Estimates, from a fitted model

For each compound: ML-estimated fundamental band gap [eV]; ML-estimated compression modulus [GPa]; ML-estimated energy of formation [eV/atom]; ML-estimated volume per atom [Å³]; ML-estimated Debye temperature θ_D [K]
MnInGaSe4 is 2.25, 37.7, -0.74, 26.3, 211
RbGa(SnS3)2 is 2.72, 24.6, -0.85, 26.3, 216
Bi1.84YSb0.16ClO4 (P4/mmm) is 2.38, 76, -2.18, 16.49, 299
Cu0.15Mg1.85ZnCoO4 is 3.02, 152, -2.24, 10.25, 568
Ba2InBiTe5 is 1.18, 31.7, -1.07, 36.3, 160
NaTeNO5 (Pbcn) is 3.36, 38.1, -1.03, 13.13, 310
Cs1.98K0.02O (R-3m) is 1.60, 17.5, -1.21, 33.3, 112
Zr0.85Ga0.15S2 (P-3m1) is 1.64, 49.0, -1.65, 22.2, 292
Ag0.75BrK0.25 is 2.83, 21.3, -0.87, 28.4, 132
BaSe1.92S0.08 is 1.81, 36.7, -1.59, 32.6, 174
Te3As2Se3F12 is 2.73, 18.0, -1.61, 19.35, 183
Nb6Sb3IO25 is 3.36, 97, -2.24, 13.77, 408
Ba3Tl0.5In0.5S4Cl is 3.07, 38.8, -2.03, 28.7, 205
NaFe0.1Co0.9O2 is 1.59, 146, -1.62, 9.74, 570
Rb0.6Na0.4As4BrO6 is 3.61, 25.2, -1.45, 18.03, 244
Ba2GaAg4BiS7 is 1.67, 46.0, -0.92, 24.0, 210